Approximate values from a learned model for known or invented materials.

compound  symmetry  case  method  remark  result
stack of two NaW2O2Br6 monolayers  -  -  ML-r2SCAN+rVV10  this method failed a lab check  W_sep 0.242 J m-2
Ag2ZnGeSe4  I-4  interstitial H, in the growth that favours it most  ML-r2SCAN with HSE06 band edges  further charges may be stable  midgap formation energy 1.33 eV
amorphous As17Sb15Se63Si5  -  -  ML-r2SCAN+D3  a learned potential made the glass  energy of formation -0.12 eV/atom
ZrGe7  Cmcm  -  ML-r²SCAN  -  modulus of rigidity (G) 52 GPa
Ge2RuO6  P2/m, no. 10  -  ML-r²SCAN  -  modulus of rigidity (G) 133 GPa
ZnY2BeO5  Pna21, no. 33  (210) surface  ML-r²SCAN  -  γ_surf 1.27 J m-2
TiSnO4  Cmmm  -  ML-r²SCAN  -  bulk modulus K 222 GPa
VPt on an AlGaN2(0001) substrate  -  -  ML-r²SCAN  -  interfacial energy per unit area (γ_int) 1.16 J m-2
Ir(100)/1L BiOCl  -  -  ML-r2SCAN+rVV10 with HSE06 band edges  this method failed a lab check  n-type SBH -0.01 eV
V2InSb3P6O27  P1, no. 1  at 300 kelvin  ML-r2SCAN+U  -  phonon thermal conductivity of the isotopically pure crystal 2.49 W/m-K
Cs2TeI2Br2Cl2  Pnma  -  ML-r2SCAN+rVV10  -  valence-band hole effective mass 1.54 m_e
monoclinic Hf2Te(001) on top of orthorhombic BaCO3(100)  -  -  ML-r2SCAN+rVV10 with HSE06 band edges  this method failed a lab check  n-type SBH 1.89 eV
Cu3Ga3Te4Se2  C2, no. 5  substitutional N impurity at the Te site  ML-HSE06  further charges may be stable  (0/-) charge transition level above the VBM 0.03 eV
fcc Ag(111) on top of orthorhombic AlGaN2(100) [wurtzite (11-20)]  -  -  ML-r2SCAN+rVV10 with HSE06 band edges  this method failed a lab check  n-type SBH 2.02 eV
amorphous Si0.65Mg0.18Sc0.11Y0.06O1.735  -  -  ML-r²SCAN  a learned potential made the glass  predicted band gap E_g including band-tail states 4.44 eV
RuPt/a-ZrO2 interface  -  -  ML-r²SCAN  a learned potential made the glass; this method failed a lab check  EWF 4.83 eV
FrBrF4  Immm, no. 71  -  ML-r²SCAN  without LO-TO splitting  top zone-centre optical mode 541 cm⁻¹
Ni2Ga3 on a 3C-SiC(110) substrate  -  -  ML-r2SCAN with HSE06 band edges  this method failed a lab check  n-type SBH 0.73 eV
thortveitite-type In2Si2O7(110)/tetragonal HfO2(001) stack  -  -  ML-r2SCAN+rVV10 with HSE06 band edges  -  band offset VBM(film) − VBM(substrate) -0.22 eV
Fr2UBr6  Fm-3m  -  ML-r2SCAN+rVV10  -  formation energy from the elements -1.90 eV/atom
magnetoplumbite-type SrAl12O19  -  -  ML-r2SCAN+rVV10  without LO-TO splitting  top zone-centre optical mode 957 cm⁻¹
ZnTiO3  P-1, no. 2  (10-1) surface, from the bulk band edges  ML-HSE06  -  VBM depth below vacuum 8.12 eV
monoclinic TaS3(10-2) on top of trigonal GaPO4(0001), lattice match 2  -  -  ML-r2SCAN+rVV10 with HSE06 band edges  this method failed a lab check  n-type SBH 3.16 eV
Hf  P63/mmc  dilute Mn solute  ML-r²SCAN  -  solution energy E_sol (elemental solute reference) 0.42 eV
Rb2BaCr2O8  R-3m, no. 166  -  ML-HSE06  -  high-frequency dielectric constant ε_∞ 2.98
Mg3La2Ge3O12  Ia-3d, no. 230  (110) surface  ML-r2SCAN+rVV10  -  VBM depth below vacuum 5.69 eV
NbC on a β-Ga2O3(100) substrate  -  -  ML-r²SCAN  -  interfacial energy per unit area (γ_int) 0.56 J m-2
Ag3AsS4  Pmn21, no. 31  substitutional Se impurity at the As site, at the chemical potential limit most favorable to the defect  ML-r2SCAN with HSE06 band edges  further charges may be stable  midgap formation energy 1.28 eV
Ag2TiO3  P63/mcm, no. 193  -  ML-r2SCAN+U  -  valence-band hole effective mass 2.06 m_e
LaTi7Ta8N16  P-1, no. 2  (301) surface  ML-PBEsol  -  E_vac − E_F 2.90 eV
Ca0.5Pb0.5TiO3/BaTiO3 on PbSn0.5Ti0.5O3(001)  -  -  an ML model of a dielectric-dependent hybrid + SOC  this method failed a lab check  band offset CBM(second layer) − CBM(first layer) -0.20 eV
amorphous Hf0.69Ti0.31O2  -  -  ML-r2SCAN+rVV10  a learned potential made the glass  dens. 7.92 g/cm³